Machine-learning estimates, not calculations

We ran ML-estimated HSE06 on a nitrogen–titanium defect pair (N_O–Ti_In) in cubic In2O3 (remark: shallow levels aren't counted) and found that its E(+5/+4) - E_VBM is 0.61 eV.
When a hafnium–zirconium defect pair (Hf_O–Zr_Hf) in monoclinic HfO2 is calculated with ML-estimated HSE06, the pair binding energy (energy cost of separating the pair) for (Hf_O-Zr_Hf) (q = +2) formed from Hf_O (q = +2) + Zr_Hf (q = 0) is 0.35 eV.
We ran surrogate HSE06 on an arsenic–silicon defect pair (As_O–Si_Zr) in ZrHfO4 [Pc] (alloy in an ordered configuration) and found that its pair binding energy (energy cost of separating the pair) for (As_O-Si_Zr) (q = +5) formed from As_O (q = +5) + Si_Zr (q = 0) is 2.79 eV.
We ran ML-estimated HSE06 on a scandium–nitrogen defect pair (Sc_Si–N_i) in 4H-SiC (remark: shallow levels aren't counted) and found that its E(0/-1) - E_VBM is 1.58 eV.
When a calcium–hydrogen defect pair (Ca_Si–H_i) in α-quartz SiO2 is calculated with estimated HSE06, the pair binding energy (energy cost of separating the pair) for (Ca_Si-H_i) (q = +1) formed from Ca_Si (q = 0) + H_i (q = +1) is 2.03 eV.
When a lithium–nitrogen defect pair (Li_Al–N_O) in sapphire (Al2O3) is calculated with ML-HSE06, the pair binding energy (energy cost of separating the pair) for (Li_Al-N_O) (q = +4) formed from Li_Al (q = +1) + N_O (q = +3) is 3.84 eV.
We ran ML-predicted HSE06 on a beryllium–antimony defect pair (Be_Cu–Sb_Cu) in cuprite (Cu2O) and found that its pair binding energy (energy cost of separating the pair) for neutral pair from neutral constituents is -0.04 eV.
When an aluminum–carbon defect pair (Al_Zr–C_i) in monoclinic ZrO2 [P21/c] is calculated with surrogate HSE06, the pair binding energy (energy cost of separating the pair) for Fermi level at the host's own trapped hole's level is 1.32 eV.
We ran ML-estimated HSE06 on Cd on Ga's site next to Na on Ga's site in zinc-blende GaP [F-43m] and found that its pair binding energy (energy cost of separating the pair) for (Cd_Ga-Na_Ga) (q = -1) formed from Cd_Ga (q = -1) + Na_Ga (q = 0) is 0.25 eV.
We ran surrogate HSE06 on N on O's site next to P on Zn's site in wurtzite ZnO [P63mc] (remark: shallow levels aren't counted) and found that its E(+2/0) - E_VBM is 2.35 eV.
We ran surrogate HSE06 on a niobium–tungsten defect pair (Nb_Sn–W_Sn) in rutile SnO2 [P42/mnm] and found that its pair binding energy (energy cost of separating the pair) for (Nb_Sn-W_Sn) (q = +1) formed from Nb_Sn (q = +1) + W_Sn (q = 0) is 0.22 eV.
We ran ML-estimated r2SCAN on lutetium diffusing interstitially in α-quartz GeO2 [P3121] (3+ charge state) and found that its migration barrier is 0.66 eV.
When interstitial Cl next to interstitial Cu in diamond cubic Si [Fd-3m] is calculated with ML-HSE06, the pair binding energy (energy cost of separating the pair) for (Cl_i-Cu_i) (q = +2) formed from Cl_i (q = +1) + Cu_i (q = +1) is -0.06 eV.
We ran estimated HSE06 on an iron–nitrogen defect pair (Fe_Ti–N_i) in rutile TiO2 and found that its pair binding energy (energy cost of separating the pair) for (Fe_Ti-N_i) (q = 0) formed from Fe_Ti (q = -1) + N_i (q = +1) is 0.33 eV.
We ran ML-predicted HSE06 on a molybdenum–sodium defect pair (Mo_W–Na_W) in tungstenite (WS2) [P63/mmc] and found that its pair binding energy (energy cost of separating the pair) for neutral pair from neutral constituents is 0.09 eV.
We ran surrogate HSE06 on a hafnium–vacancy defect pair (Hf_Ga–V_Ga) in GaAs (remark: shallow levels aren't counted) and found that its E(0/-1) - E_VBM is 0.21 eV.
When O on N's site next to Zr on Al's site in wurtzite AlN [P63mc] is calculated with ML-estimated HSE06 (remark: shallow levels aren't counted), the E(+2/+1) - E_VBM is 3.62 eV.
We ran estimated HSE06 on ruthenium diffusing interstitially in Ge (2+ charge state) and found that its migration barrier is 0.94 eV.
When an iron–strontium defect pair (Fe_Ga–Sr_Ga) in GaN is calculated with ML-predicted HSE06 (remark: shallow levels aren't counted), the E(+1/0) - E_VBM is 0.23 eV.
When a chlorine–chromium defect pair (Cl_i–Cr_i) in β-Ga2O3 is calculated with surrogate HSE06 (remark: shallow levels aren't counted), the E_CBM - E(0/-1) is 0.08 eV.
When Hf migration by the vacancy mechanism in Nb [Im-3m] (bcc, on Nb's site, paired with a vacancy of Nb) is calculated with ML-r2SCAN, the migration barrier is 1.08 eV.
We ran surrogate HSE06 on a chlorine–oxygen defect pair (Cl_C–O_i) in cubic diamond (C) and found that its pair binding energy (energy cost of separating the pair) for (Cl_C-O_i) (q = +3) formed from Cl_C (q = +3) + O_i (q = 0) is 1.19 eV.
When a vacancy of O next to interstitial Ni in cubic Y2O3 [Ia-3] is calculated with ML-estimated HSE06, the pair binding energy (energy cost of separating the pair) for (V_O-Ni_i) (q = 0) formed from V_O (q = 0) + Ni_i (q = 0) is 0.73 eV.
We ran surrogate HSE06 on a carbon–manganese defect pair (C_N–Mn_i) in beta-Si3N4 and found that its pair binding energy (energy cost of separating the pair) for (C_N-Mn_i) (q = 0) formed from C_N (q = -1) + Mn_i (q = +1) is 1.57 eV.
We ran estimated HSE06 on a tantalum–zinc defect pair (Ta_In–Zn_In) in InP (remark: shallow levels aren't counted) and found that its E(+1/0) - E_VBM is 1.26 eV.
We ran estimated HSE06 on a carbon–iron defect pair (C_O–Fe_i) in A-La2O3 and found that its pair binding energy (energy cost of separating the pair) for neutral pair from neutral constituents is 1.74 eV.
We ran estimated r2SCAN on carbon diffusing interstitially in ZnSe (neutral charge state) and found that its migration barrier is 0.98 eV.
We ran ML-HSE06 on a gallium–sulfur defect pair (Ga_Mg–S_O) in MgO (remark: shallow levels aren't counted) and found that its E_CBM - E(+3/+1) is 6.5 eV.
We ran ML-estimated HSE06 on an arsenic–vacancy defect pair (As_O–V_O) in alpha-SnO (remark: shallow levels aren't counted) and found that its E(+1/-1) - E_VBM is 0.52 eV.
We ran estimated HSE06 on a nickel–phosphorus defect pair (Ni_Ga–P_Ga) in GaSb (remark: shallow levels aren't counted) and found that its E(+1/-1) - E_VBM is 0.58 eV.
We ran ML-HSE06 on Ti on W's site next to interstitial O in 2H-WSe2 [P63/mmc] and found that its pair binding energy (energy cost of separating the pair) for neutral pair from neutral constituents is 0.59 eV.
We ran ML-predicted HSE06 on Mg on Zr's site next to Nb on Si's site in ZrSiO4 [I41/amd] (remark: shallow levels aren't counted) and found that its E(+2/+1) - E_VBM is 0.03 eV.